{"compound": "AlSbTe6As4", "space_group": "R-3c", "method": "ML-DFT-r2SCAN", "sum of IR intensities [km/mol]": 9666}
{"compound": "Sr9Ca2SiSnO15", "space_group": "P-1", "method": "ML-r2SCAN+rVV10 and r2SCAN", "sum of IR intensities [km/mol]": 17365}
{"compound": "Ba2Cu2MoF12", "space_group": "P-1", "method": "ML-r2SCAN+U and HSE06", "sum of IR intensities [km/mol]": 4434}
{"compound": "GdGa3S6", "space_group": "P21/m", "method": "ML-r2SCAN and PBEsol", "sum of IR intensities [km/mol]": 4735}
{"compound": "MgZn2Cl2O2", "space_group": "C2/m", "method": "ML-DFT-r2SCAN", "sum of IR intensities [km/mol]": 2427}
{"compound": "MnSe3O9", "space_group": "Cc", "method": "ML-r2SCAN+U and HSE06", "sum of IR intensities [km/mol]": 6965}
{"compound": "Co2CdGeTe2S2", "space_group": "C2", "method": "ML-DFT-r2SCAN", "sum of IR intensities [km/mol]": 1777}
{"compound": "Sm16Zr3Ti9O48", "space_group": "P3c1", "method": "ML-DFT-r2SCAN", "sum of IR intensities [km/mol]": 48618}
{"compound": "Li2SiSeS2", "space_group": "Imm2", "method": "ML-DFT-r2SCAN", "sum of IR intensities [km/mol]": 2431}
{"compound": "CaYMnSnO6", "space_group": "P1", "method": "ML-r2SCAN+U and HSE06", "sum of IR intensities [km/mol]": 8423}
{"compound": "Ag2AlInO4", "space_group": "I-4", "method": "ML-DFT-r2SCAN", "sum of IR intensities [km/mol]": 4454}
{"compound": "Na2Hg3Se4", "space_group": "Ibam", "method": "ML-r2SCAN+rVV10 and r2SCAN", "sum of IR intensities [km/mol]": 1294}
{"compound": "CdMgS2", "space_group": "P-4m2", "method": "ML-DFT-r2SCAN", "sum of IR intensities [km/mol]": 1306}
{"compound": "SnF4", "space_group": "C2/c", "method": "ML-DFT-r2SCAN", "sum of IR intensities [km/mol]": 1207}
{"compound": "Gd(SeO3)Cl", "space_group": "Pnma", "method": "ML-DFT-r2SCAN", "sum of IR intensities [km/mol]": 3588}
{"compound": "GaO", "space_group": "R3m", "method": "ML-r2SCAN+rVV10 and r2SCAN", "sum of IR intensities [km/mol]": 1128}
{"compound": "Sc2NiGeO6", "space_group": "P21/c", "method": "ML-r2SCAN+U and HSE06", "sum of IR intensities [km/mol]": 8507}
{"compound": "ZnAl2Sb2O7", "space_group": "P-1", "method": "ML-DFT-r2SCAN", "sum of IR intensities [km/mol]": 8273}
{"compound": "ScC2N2H4O", "space_group": "P-1", "method": "ML-r2SCAN+rVV10 and r2SCAN", "sum of IR intensities [km/mol]": 5907}
{"compound": "Zr2N2O", "space_group": "P-3m1", "method": "ML-DFT-r2SCAN", "sum of IR intensities [km/mol]": 9708}
{"compound": "CdHgSe2", "space_group": "Pmc21", "method": "ML-DFT-r2SCAN", "sum of IR intensities [km/mol]": 718}
{"compound": "Sr3Lu2P4", "space_group": "C2/c", "method": "ML-DFT-r2SCAN", "sum of IR intensities [km/mol]": 4733}
{"compound": "SrAs2O6", "space_group": "P212121", "method": "ML-DFT-r2SCAN", "sum of IR intensities [km/mol]": 5397}
{"compound": "CuMgAlTe3", "space_group": "Cm", "method": "ML-r2SCAN+rVV10 and r2SCAN", "sum of IR intensities [km/mol]": 1275}